# Properties predicted by machine learning for real and hypothetical materials (not first-principles results)

ML-r2SCAN+rVV10 run on amorphous Nb55B28Si17 oxide (remark: a learned potential made the glass) finished: mass density (ρ) = 3.4 g cm⁻³
ML-r2SCAN+rVV10 run on non-crystalline HfO2–Al2O3–SiO2–La2O3 (63 mol% HfO2, 17.9 mol% Al2O3, 13.6 mol% SiO2, 5.6 mol% La2O3) (remark: a learned potential made the glass) finished: mass density (ρ) = 6.9 g cm⁻³
ML-r2SCAN+rVV10 run on non-crystalline SiO2–Al2O3–TiO2 (69.6 mol% SiO2, 26.6 mol% Al2O3, 3.8 mol% TiO2) (remark: a learned potential made the glass) finished: mass density (ρ) = 2.6 g cm⁻³
ML-r2SCAN+rVV10 run on non-crystalline TiO2–Nb2O5–ZrO2 (70.3 mol% TiO2, 21.2 mol% Nb2O5, 8.5 mol% ZrO2) (remark: a learned potential made the glass) finished: mass density (ρ) = 4.3 g cm⁻³
ML-r²SCAN run on non-crystalline Co35Ba7Si9B49 (at.%) (remark: a learned potential made the glass) finished: mass density (ρ) = 5.9 g cm⁻³
ML-r2SCAN+rVV10 run on non-crystalline Ag8Te92 (at.%) (remark: a learned potential made the glass) finished: mass density (ρ) = 6.1 g cm⁻³
ML-r²SCAN run on amorphous Fe45B29Co16W10 (remark: a learned potential made the glass) finished: mass density (ρ) = 9.2 g cm⁻³
ML-r2SCAN+rVV10 run on non-crystalline SiO2–Al2O3–BaO (69.3 mol% SiO2, 11.7 mol% Al2O3, 19 mol% BaO) (remark: a learned potential made the glass) finished: mass density (ρ) = 3.0 g cm⁻³